These calculated values have been blurred a little, so none is exact

formula & space group & system & theory & remark & result \\
\hline
4H-silicon carbide & - & vanadium-for-silicon substitution neighboring a magnesium-for-silicon substitution & approximate HSE06 hybrid DFT & - & binding energy (positive if they attract) (Mg_Si(-1) + vanadium_Si(+1) → Mg_Si–vanadium_Si(0)) 1.03 eV \\
low quartz (silicon dioxide) & - & S$_{O}$-S$_{O}$ associate & approximate HSE06 hybrid DFT & - & binding energy (positive if they attract) (between neutral defects) 0.14 eV \\
In2O3 & Ia-3 & Cl migration by the vacancy mechanism, bixbyite, on O's site, paired with a vacancy of O, charge +3 & approximate r2SCAN meta-GGA & - & migration barrier (in all three dimensions) 1.84 eV \\
baddeleyite-type hafnia & - & Ta$_{Hf}$-Al$_{Hf}$ associate & approximate HSE06 hybrid DFT & - & binding energy (positive if they attract) (Al_Hf(-1) + Ta_Hf(0) → Al_Hf–Ta_Hf(-1)) 0.47 eV \\
2H-aluminum nitride & - & Mg$_{Al}$-B$_{Al}$ associate & approximate HSE06 hybrid DFT & - & binding energy (positive if they attract) (B_Al(+1) + Mg_Al(0) → B_Al–Mg_Al(+1)) 0.57 eV \\
wurtzite gallium(III) nitride & - & Mg$_{Ga}$-C$_{N}$ associate & approximate HSE06 hybrid DFT & the host may rearrange around C_N(+3) & binding energy (positive if they attract) (Fermi level at the valence band's top) 3.31 eV \\
hexagonal germania & - & V$_{Ge}$-Si$_{Ge}$ associate & approximate HSE06 hybrid DFT & Si_Ge–v_Ge(0) has rearranged away from the named sites; the host may rearrange around Si_Ge–v_Ge(0); Si_Ge–v_Ge can rearrange into a lower defect; v_Ge can rearrange into a lower defect & binding energy (positive if they attract) (Si_Ge(0) + v_Ge(0) → Si_Ge–v_Ge(0)) 0.04 eV \\
corundum (aluminum oxide) & - & Zn$_{Al}$-Cl$_{O}$ associate & approximate HSE06 hybrid DFT & - & transition level below conduction band (+1/0) 7.31 eV \\
hexagonal boron nitride & - & Fe$_{i}$ diffusion, singly positive, unpaired electrons: 3 & approximate r2SCAN meta-GGA & - & migration barrier (within the (0 0 1) plane) 0.62 eV \\
zincblende gallium(III) arsenide & - & Ga$_{As}$ & approximate HSE06 hybrid DFT & - & transition level below conduction band (0/-1) 0.68 eV \\
diamond cubic silicon & Fd-3m & Ni$_{i}$-Ge$_{Si}$ associate & approximate HSE06 hybrid DFT & Ge_Si–Ni_i(0) is lower with its parts further apart & binding energy (positive if they attract) (between neutral defects) 0.24 eV \\
monoclinic zirconium dioxide & P2$_{1}$/c & F$_{i}$-C$_{O}$ associate & approximate HSE06 hybrid DFT & C_O–F_i(+3) can rearrange into a lower defect; C_O–F_i(+2) can rearrange into a lower defect; C_O–F_i can rearrange into a lower defect & transition level above valence band (+3/+2) 3.08 eV \\